Surrogate-model predictions

At the ML-HSE06 level, a fluorine interstitial paired with interstitial oxygen in C [Fd-3m] shows an energy released by the reaction F_i(-1) + O_i(0) → F_i–O_i(-1) of 1.19 eV. At the surrogate HSE06 level, Ag on Hf's site next to interstitial F in monoclinic HfO2 shows a pair binding energy (Ag_Hf(-1) + F_i(-1) → Ag_Hf–F_i(-2)) of 1.23 eV. At the surrogate HSE06 level, the Ge_Zr substitutional defect with Ta at a site normally held by Hf as its nearest neighbour in HfZrO4 [Pc] (an ordered alloy) shows an energy lowering upon pairing, Ge_Zr(-2) + Ta_Hf(-1) → Ge_Zr–Ta_Hf(-3) of 0.01 eV. At the ML-estimated HSE06 level, the Te_Si substitutional defect and one Pd atom in place of a host Si atom side by side in 4H-SiC shows a binding energy for Pd_Si(-1) + Te_Si(+2) → Pd_Si–Te_Si(+1) of 0.91 eV. At the ML-estimated HSE06 level, the S_Ge-Mn_i pair in germanium shows a binding energy (positive if they attract) (S_Ge(0) + Mn_i(0) → S_Ge–Mn_i(0)) of 1.31 eV. At the estimated HSE06 level, the 1NN complex of a single Be interstitial with the C-on-Si substitution in diamond cubic Si [Fd-3m] shows a binding energy (positive if they attract) (C_Si(0) + Be_i(0) → C_Si–Be_i(0)) of 0.54 eV. At the estimated HSE06 level, Zn on the Al sublattice with a single C interstitial as its nearest neighbour in wurtzite AlN shows a binding energy of the complex formed via Zn_Al(-1) + C_i(-2) → Zn_Al–C_i(-3) of -0.72 eV. At the ML-estimated HSE06 level, the nearest-neighbour pair of one C atom in an interstitial position and one Ca atom in place of a host Si atom in α-quartz SiO2 shows a neutral binding energy of 5.03 eV. According to ML-estimated HSE06, the F_Sb-Te_Sb pair in zinc-blende GaSb has a binding energy (positive if they attract) (Fermi level at the conduction band's bottom) of 0.82 eV. According to estimated HSE06, an extra, interstitial K atom beside La substituting for Zn in wurtzite ZnO [P63mc] has a binding energy for La_Zn(+1) + K_i(+1) → La_Zn–K_i(+2) of -0.41 eV. According to ML-estimated HSE06, a nearest-neighbor pair of Ga substituting for Sn and an As_O substitution in rutile SnO2 has a complex binding energy for total charge +2 of 2.62 eV. At the estimated HSE06 level, aluminum on the hafnium site next to a lanthanum atom occupying a silicon site in hafnon, HfSiO4 shows a binding energy (positive if they attract) (Al_Hf(-1) + La_Si(+1) → Al_Hf–La_Si(0)) of 1.78 eV. At the ML-HSE06 level, a single Al atom replacing Si in the first coordination shell of one K atom in place of a host Si atom in Si2N2O [Cmc21] shows a binding energy of the complex formed via Al_Si(0) + K_Si(+1) → Al_Si–K_Si(+1) of 1.05 eV. According to estimated HSE06, a single Ag atom replacing Zr and interstitial N on neighbouring sites in zircon-type ZrSiO4 has a binding energy of the complex formed via Ag_Zr(-2) + N_i(+2) → Ag_Zr–N_i(0) of 3.35 eV. According to ML-predicted HSE06, substitutional tellurium on the oxygen sublattice next to a Na_i interstitial in bixbyite Sc2O3 has a complex binding energy for total charge +1 of 0.32 eV. According to ML-HSE06, a complex of Cl at a site normally held by N and an extra Ga atom between lattice sites at nearest-neighbour separation in wurtzite GaN has a binding energy in the neutral charge state of 0.68 eV. According to ML-predicted HSE06, one Sb atom in place of a host Zn atom in the first coordination shell of the Te monovacancy in zinc-blende ZnTe has an equilibrium binding energy at mid-gap of 1.07 eV. According to ML-HSE06, the 1NN complex of the C_O substitutional defect with an interstitial Co atom in fluorite CeO2 has an association energy for C_O(-1) + Co_i(+1) → C_O–Co_i(0) of 1.3 eV. At the ML-predicted HSE06 level, the Ga_N substitutional defect in the first coordination shell of Ge substituting for Si in beta-Si3N4 [P63/m] shows a fixed-charge binding energy (q = +3) of 1.22 eV. At the estimated HSE06 level, a complex of the O interstitial and P occupying one La site at nearest-neighbour separation in A-type La2O3 shows a binding energy (positive if they attract) (P_La(+2) + O_i(0) → P_La–O_i(+2)) of -0.04 eV. According to ML-predicted HSE06, P on O's site next to interstitial O in m-ZrO2 has an energy lowering upon pairing, P_O(-1) + O_i(-2) → P_O–O_i(-3) of 0.04 eV. According to ML-predicted HSE06, C on In's site next to Sr on In's site in zinc-blende InP [F-43m] has a binding energy (positive if they attract) (C_In(+1) + Sr_In(-1) → C_In–Sr_In(0)) of 0.87 eV. At the ML-estimated HSE06 level, a complex of magnesium replacing a gallium atom and a sodium atom at an interstitial site in monoclinic Ga2O3 shows a binding energy (positive if they attract) (Mg_Ga(-1) + Na_i(+1) → Mg_Ga–Na_i(0)) of 0.62 eV. According to surrogate HSE06, tantalum on the aluminum site next to a F_i interstitial in theta-Al2O3 has a stabilization energy of the pair in Ta_Al(0) + F_i(-1) → Ta_Al–F_i(-1) of 0.67 eV.